{"formula": "Cd3TeS2", "sg": "Fdd2", "case": "F on Te's site, in the growth that favours it most", "xc": "ML-r²SCAN+rVV10 with HSE06 band edges", "remark": "further charges may be stable", "midgap formation energy [eV]": 0.75}
{"formula": "MgHgSe2", "sg": "P3m1", "case": "interstitial H, in the growth that favours it most", "xc": "ML-r²SCAN+rVV10 with HSE06 band edges", "remark": "further charges may be stable", "midgap formation energy [eV]": 1.08}
{"formula": "As4CdIn2Si", "sg": "#121", "case": "P substitutional on Si (P_{Si}), at the defect's most favorable μ limit", "xc": "ML-r²SCAN+rVV10 with HSE06 band edges", "remark": "further charges may be stable", "midgap formation energy [eV]": 0.78}
{"formula": "Ca2Nb2O7", "sg": "#36", "case": "Ti substitutional on Nb (Ti_{Nb}), at the defect's most favorable μ limit", "xc": "ML-r²SCAN with HSE06 band edges", "remark": "further charges may be stable", "midgap formation energy [eV]": -0.07}
{"formula": "La2(SeO3)3", "sg": "Pnma", "case": "N on O's site, in the growth that favours it most", "xc": "ML-r²SCAN with HSE06 band edges", "remark": "further charges may be stable", "midgap formation energy [eV]": 3.07}
{"formula": "As2LaLi3", "sg": "#60", "case": "La vacancy (V_{La}), at the defect's most favorable μ limit", "xc": "ML-r²SCAN+rVV10 with HSE06 band edges", "remark": "further charges may be stable", "midgap formation energy [eV]": 2.23}
{"formula": "Na14Cd2O9", "sg": "P-3", "case": "interstitial Ni", "xc": "an ML model of the study of a defect (r²SCAN, against HSE06's band edges)", "remark": "further charges may be stable", "defect formation energy at mid-gap under the most favorable growth conditions [eV]": 0.99}
{"formula": "ordered AgGaTe0.5S1.5", "sg": "#5", "case": "Ag antisite on the Ga site (Ag_{Ga}), at the defect's most favorable μ limit", "xc": "ML-r²SCAN with HSE06 band edges", "remark": "further charges may be stable", "midgap formation energy [eV]": 1.34}
{"formula": "Ba2Sb2Zn", "sg": "#72", "case": "H interstitial defect (H_{i}), at the defect's most favorable μ limit", "xc": "ML-r²SCAN+rVV10 with HSE06 band edges", "remark": "further charges may be stable", "midgap formation energy [eV]": 1.30}
{"formula": "BiKP2S6", "sg": "#146", "case": "N substitutional on S (N_{S}), at the defect's most favorable μ limit", "xc": "ML-r²SCAN+rVV10 with HSE06 band edges", "remark": "further charges may be stable", "midgap formation energy [eV]": 1.83}
{"formula": "Sc2MgPtO6", "sg": "P21/c", "case": "Sc on Pt's site, in the growth that favours it most", "xc": "ML-r²SCAN with HSE06 band edges", "remark": "further charges may be stable", "midgap formation energy [eV]": -0.03}
{"formula": "O5Sc2Zn2", "sg": "#160", "case": "Sc vacancy (V_{Sc}), at the defect's most favorable μ limit", "xc": "ML-r²SCAN with HSE06 band edges", "remark": "further charges may be stable", "midgap formation energy [eV]": 1.86}
{"formula": "AlBCu2Te4", "sg": "#82", "case": "H interstitial defect (H_{i})", "xc": "an ML model of the study of a defect (r²SCAN, against HSE06's band edges)", "remark": "further charges may be stable", "defect formation energy at mid-gap under the most favorable growth conditions [eV]": 1.04}
{"formula": "BiBrCaO2", "sg": "#63", "case": "Bi vacancy (V_{Bi}), at the defect's most favorable μ limit", "xc": "ML-r²SCAN with HSE06 band edges", "remark": "further charges may be stable", "midgap formation energy [eV]": 2.54}
{"formula": "Mg2Al2S5", "sg": "P-3m1", "case": "S on Mg's site, in the growth that favours it most", "xc": "ML-r²SCAN with HSE06 band edges", "remark": "further charges may be stable", "midgap formation energy [eV]": 1.84}
{"formula": "In4O12Sn3", "sg": "#2", "case": "H interstitial defect (H_{i})", "xc": "an ML model of the study of a defect (r²SCAN, against HSE06's band edges)", "remark": "further charges may be stable", "defect formation energy at mid-gap under the most favorable growth conditions [eV]": -0.87}
{"formula": "MgTe3Zn2", "sg": "#9", "case": "O substitutional on Te (O_{Te}), at the defect's most favorable μ limit", "xc": "ML-r²SCAN+rVV10 with HSE06 band edges", "remark": "further charges may be stable", "midgap formation energy [eV]": 2.16}
{"formula": "In2La2O7Sr", "sg": "#139", "case": "Si substitutional on In (Si_{In}), at the defect's most favorable μ limit", "xc": "ML-r²SCAN with HSE06 band edges", "remark": "further charges may be stable", "midgap formation energy [eV]": 0.83}
{"formula": "Ba3O5Si", "sg": "#140", "case": "Fe substitutional on Si (Fe_{Si}), at the defect's most favorable μ limit", "xc": "ML-r²SCAN with HSE06 band edges", "remark": "further charges may be stable", "midgap formation energy [eV]": -0.81}
{"formula": "MgSiAs2", "sg": "I-42d", "case": "S on As's site, in the growth that favours it most", "xc": "ML-r²SCAN with HSE06 band edges", "remark": "further charges may be stable", "midgap formation energy [eV]": 1.49}
{"formula": "Cu2MgSiSe2S2", "sg": "Fmm2", "case": "Ir on Cu's site, in the growth that favours it most", "xc": "ML-r²SCAN with HSE06 band edges", "remark": "further charges may be stable", "midgap formation energy [eV]": 3.31}
{"formula": "ordered Sr0.5Ca0.5Se", "sg": "#129", "case": "La substitutional on Ca (La_{Ca}), at the defect's most favorable μ limit", "xc": "ML-r²SCAN+rVV10 with HSE06 band edges", "remark": "further charges may be stable", "midgap formation energy [eV]": -0.83}
{"formula": "P8Sr5", "sg": "#12", "case": "P vacancy (V_{P}), at the defect's most favorable μ limit", "xc": "ML-r²SCAN with HSE06 band edges", "remark": "further charges may be stable", "midgap formation energy [eV]": 0.89}
{"formula": "BeS2Sr", "sg": "#122", "case": "Sr vacancy (V_{Sr}), at the defect's most favorable μ limit", "xc": "ML-r²SCAN with HSE06 band edges", "remark": "further charges may be stable", "midgap formation energy [eV]": 0.00}